A fitted model's guesses for known or invented materials (not first-principles results)

[ML-HSE06] Ba3 Pt3 S4 (space group Cm): estimated band gap = 0.71 eV
[ML-r2SCAN+rVV10 with HSE06 band edges] As2S3(010) with a Si2CN4(100) overlayer: valence offset (film less substrate) = -0.98 eV
[ML-r2SCAN+rVV10] Ba1 Ni1 Te2 (space group Pmm2): shear modulus = 17.4 GPa
[ML-r2SCAN+rVV10] Y2GeO5(20-1)/Cd2GeAs4(100) (remark: this method failed a lab check): work of separation = 0.68 J/m²
[an ML model of the study of adsorption in HSE06 (starting from r2SCAN's structures)] KGd2CuMo4O16 (space group C2/c), (011) surface: adsorption energy of H by HSE06 = -0.10 eV
[ML-HSE06 + spin-orbit coupling] SiGe (25% Ge)–Si0.5625Ge0.34375Sn0.09375 heterointerface (substrate: Al0.375Ga0.625As0.75P0.25(110)) (remark: this method failed a lab check): electron barrier from the first layer into the second = 0.06 eV
[ML-r2SCAN with hybrid band edges] monolayer WS2–Nd0.7Ga0.3O1.5 interface (remark: a learned potential made the glass; this method failed a lab check; 4f levels left out): electron barrier = 2.75 eV
[ML-RPBE] Sc (space group P63/mmc), (10-11) surface: adsorption energy of N by RPBE = -3.45 eV
[ML-r2SCAN] amorphous Si-Ti-La-O-N (cation ratio Si:Ti:La = 86:9:5, N/(N+O) = 0.31) (remark: a learned potential made the glass): formation energy = -2.31 eV/atom
[ML-r2SCAN] In4 Rh1 Ti1 (space group I4/mcm): shear modulus = 36.0 GPa
[ML-r2SCAN with HSE06 band edges] N-terminated diamond(110) with a TiSb2 overlayer (remark: this method failed a lab check): electron barrier = 2.48 eV
[ML-r2SCAN+U] KFe2CuGe4O12 (space group C2221), at 300 K: isotopically pure lattice thermal conductivity = 2.13 W/(m K)
[ML-r2SCAN+rVV10] Br13 Cl1 Cs4 Sn1 Sr4 (space group P-1): hole mass = 7.6 m_e
[ML-r2SCAN+rVV10 with HSE06 band edges] OsSb2(010) with a PbI2(0001) overlayer: valence offset (film less substrate) = -1.21 eV
[ML-HSE06] Ca2GeO4 (space group Pnma), interstitial O (remark: further charges may be stable): transition level above valence band (0/-1) = 3.01 eV
[ML-r2SCAN+rVV10] monazite lanthanum orthophosphate(112): ionization energy = 7.27 eV
[ML-r2SCAN with HSE06 band edges] Ni3Sb on CdS(10-10) (remark: this method failed a lab check): electron barrier = 0.32 eV
[ML-r2SCAN+rVV10 with HSE06 band edges] monolayer α-In2Se3 (tetrahedral In down) on ZrN(100) (remark: this method failed a lab check): electron barrier = -0.02 eV
[ML-r2SCAN+U] Fe4AgSeO7 (space group P21): hole mass = 10.4 m_e
[ML-r2SCAN+rVV10 with HSE06 band edges] ordered Ga0.8Al0.2Sb (space group R3m), Vac_Al center, growth conditions most conducive to defect formation (remark: further charges may be stable): formation energy with Fermi level in mid gap = 1.77 eV
[ML-HSE06] La1 Lu1 O1 Te2 (space group P42nm): estimated band gap = 1.06 eV
[ML-HSE06] As3 In1 Si1 Zn1 (space group Cm), Sb_Si center (remark: further charges may be stable): transition level above valence band (+1/0) = 0.77 eV
[an ML model of the study of a defect (r2SCAN+rVV10, against HSE06's band edges)] O21 S3 Sb16 (space group P-1), Ge_Sb center (remark: further charges may be stable): defect's formation energy in mid-gap, under the growth that favours it = 0.82 eV
[ML-r2SCAN+rVV10] Rh(001) on a Sn-terminated orthorhombic perovskite-structured CaSnO3(010) substrate (remark: this method failed a lab check): work of separation = 2.29 J/m²
[ML-r2SCAN+U] Mg2CaWO6 (space group R3): bulk modulus = 134 GPa
[ML-r2SCAN] BaSr2Ti2O7 (space group I4/mmm): hole mass = 2.27 m_e
[ML-r2SCAN] amorphous Sr58As27Ta15 oxide (remark: a learned potential made the glass): formation energy = -2.88 eV/atom
[ML-r2SCAN] Co4 Ga1 Pt4(101) (space group I4/mmm): surface energy = 1.89 J/m2
[ML-r2SCAN] Li1 Te6 Ti3 (space group P-31m): estimated band gap = 0.00 eV
[ML-r2SCAN] BAs(001) with a Zr5Si3 overlayer: interface energy = 0.61 J/m²
[ML-HSE06 + spin-orbit coupling] In0.0625Al0.625Ga0.3125P–GaAs heterointerface (substrate: GaAs(001)) (remark: this method failed a lab check): electron barrier from the first layer into the second = 0.12 eV
[ML-r2SCAN] Se solute in Ni at 450 K: free energy of segregation to grain boundaries = -0.94 eV